Neural-network predictions for materials that may not exist (not simulated directly).

We ran ML-DFT-r2SCAN on orthorhombic Fr2PdTe2 in Immm and found that its clamped-ion permittivity ε_∞ computed with the r2SCAN functional is 6.91.
When rhombohedral NaZnBr3 in R-3 is calculated with ML-DFT-HSE06, the high-frequency relative permittivity is 3.31.
When triclinic trinickel tellurate in P1 is calculated with ML-DFT-HSE06, the high-frequency relative permittivity is 4.27.
We ran ML-DFT-r2SCAN on triclinic ordered Al0.125Ga0.875Rh3O6 in P1 and found that its high-frequency relative permittivity is 8.3.
When orthorhombic Fr2Cs2PH in Pca2_1 is calculated with ML-DFT-r2SCAN, the clamped-ion permittivity ε_∞ computed with the r2SCAN functional is 5.13.
When tetragonal KPuTe4 in P4/nbm is calculated with ML-DFT-r2SCAN, the clamped-ion permittivity ε_∞ computed with the r2SCAN functional is 9.5.
When monoclinic C4H10Cl2CdN2 in C2/c is calculated with ML-r2SCAN+rVV10 and HSE06, the high-frequency relative permittivity is 2.72.
We ran ML-DFT-r2SCAN on tetragonal Sr2Zr5V2GeO19 in I4/mmm and found that its high-frequency relative permittivity is 4.59.
When monoclinic RbNbFeS4 in C2/c is calculated with ML-r2SCAN and HSE06, the high-frequency relative permittivity is 5.63.
We ran ML-DFT-r2SCAN on monoclinic CsSbO(O2) in C2/m and found that its clamped-ion permittivity ε_∞ computed with the r2SCAN functional is 3.22.
When monoclinic La3Po2Te3H3S7 in P2_1/c is calculated with ML-DFT-r2SCAN, the clamped-ion permittivity ε_∞ computed with the r2SCAN functional is 9.6.
We ran ML-r2SCAN and HSE06 on monoclinic V8ZnCu3O24 in C2/m and found that its high-frequency relative permittivity is 4.39.
When monoclinic K3Y2ScO6 in C2/m is calculated with ML-DFT-r2SCAN, the high-frequency relative permittivity is 3.44.
We ran ML-HSEsol on monoclinic ordered In0.6Al0.4As in C2 and found that its high-frequency relative permittivity is 9.8.
When orthorhombic ZnGa4PbO8 in Pna2_1 is calculated with ML-DFT-r2SCAN, the high-frequency relative permittivity is 3.72.
When trigonal Sc2WO6 in P31c is calculated with ML-r2SCANh, the high-frequency relative permittivity is 4.70.